hexagonal Nb2Fe3Co3O14 (P63mc) was studied in ML-r2SCAN+U, where its hole effective mass along the c axis equals 11 mₑ.
Within ML-r2SCAN+U+rVV10, trigonal KNiCrBr6 (P312) is found to have a hole effective mass along the c axis of 10 mₑ.
orthorhombic BaLu2S4 (Pnma) was studied in ML-r²SCAN, where its hole effective mass along the c axis equals 1.5 mₑ.
Within ML-r²SCAN, Ca4AsO2Cl (I4/mmm) is found to have a hole effective mass along the c axis of 2.1 mₑ.